Estimates for ideal, clean interfaces

Compound	Method	Remark	Work of separation W_sep [J m-2]
Pnnm PtGe2(101)/Im-3m Cr(100) stack	ML-r2SCAN+rVV10	-	2.81
I-42d CuAlSe2(103)/Fm-3m NaCl(110) stack	ML-r2SCAN+rVV10	-	0.37
P-6m2 LiPd(10-10)/P6222 NbGe2(0001) stack	ML-r2SCAN+rVV10	-	3.08
interface between K(110) and ZnF2(110)	ML-r2SCAN+rVV10	this method failed a lab check: a work of adhesion's change between two substrates	0.84
I4/mmm NbPd3(001)/Pnma PbCl2(100) stack	ML-r2SCAN+rVV10	this method failed a lab check: work of separation	1.53
C2/m CuAl(001)/Im-3m Fe(110) stack	ML-r2SCAN+rVV10	-	3.58
P4/mmm TiAl(101)/Pnma SrIn2O4(001) stack	ML-r2SCAN+rVV10	this method failed a lab check: work of separation	2.42
P4/mmm BaNb4O6(001)/Pnma SrNbO3(010) stack	ML-r2SCAN+rVV10	-	2.77
Im-3m W(100) on Pnnm CuSe2(101)	ML-r2SCAN+rVV10	-	4.44
Pnma BiF3(101) on P-3m1 Mg3Sb2(10-11)	ML-r2SCAN+rVV10	-	0.97
P213 PdGa(100)/Fmmm Cs2P3(001) stack	ML-r2SCAN+rVV10	this method failed a lab check: work of separation	0.39
Fm-3m Co2MnAl(100) on Fm-3m K2Te(110)	ML-r2SCAN+rVV10	this method failed a lab check: work of separation	0.91
P6/mmm YGa2(0001) on Cmcm CaSO4(001)	ML-r2SCAN+rVV10	this method failed a lab check: work of separation	0.72
Fd-3m Ge(110)/R-3m SrCN2(11-20) stack	ML-r2SCAN+rVV10	-	0.94
Pm-3m ScAl3(100)/P63/mmc AgCoO2(0001) stack	ML-r2SCAN+rVV10	this method failed a lab check: work of separation	2.61
R-3m Al4C3(0001)/P-3m1 Pd3P2S8(0001) stack	ML-r2SCAN+rVV10	-	0.27
I4/mcm CoSn2(100)/Pm-3m ScPt(110) stack	ML-r2SCAN+rVV10	-	1.93
Cmcm Hf3AlN(001)/R-3m Bi2Te2Se(0001) stack	ML-r2SCAN+rVV10	this method failed a lab check: work of separation	1.71
Pnma ZrPtGe(100) on P63/mmc NiSb(10-10)	ML-r2SCAN+rVV10	-	3.19
Pm-3m CuAu3(110)/P-421c Pd4Se(100) stack	ML-r2SCAN+rVV10	-	3.11
P42/mnm IrO2(110)/Pm-3m KHgF3(110) stack	ML-r2SCAN+rVV10	this method failed a lab check: work of separation	2.11
Fm-3m Ir(111) on I-43d Cu15Si4(100)	ML-r2SCAN+rVV10	-	4.07
Pn-3m SiC2N4(100)/Fm-3m CdO(100) stack	ML-r2SCAN+rVV10	-	1.29
P3121 GeO2(10-10)/I4/mcm Ba3SiO5(110) stack	ML-r2SCAN+rVV10	-	2.67
Fm-3m Al(111) on I-42d CdSnP2(110)	ML-r2SCAN+rVV10	this method failed a lab check: work of separation	1.08
Fm-3m InTe(100)/P21/c NdS2(100) stack	ML-r2SCAN+rVV10	this method failed a lab check: work of separation	0.55
P6/mmm YSi2(10-10) on Fm-3m HfN(100)	ML-r2SCAN+rVV10	-	1.82
Pm-3m TiRe(111)/C2/m As2Te3(001) stack	ML-r2SCAN+rVV10	this method failed a lab check: work of separation	3.77
P-3m1 ZrTe2(0001)/Pnma GdAlO3(110) stack	ML-r2SCAN+rVV10	this method failed a lab check: work of separation	0.31
Pm-3m FeRh(110)/P42/mnm MgF2(110) stack	ML-r2SCAN+rVV10	this method failed a lab check: work of separation	0.73
P63/mmc Ru(0001)/I4/mmm NbGa3(001) stack	ML-r2SCAN+rVV10	-	4.34
P-1 Ca2V2O7(101)/R-3c AlF3(01-12) stack	ML-r2SCAN+rVV10	-	0.94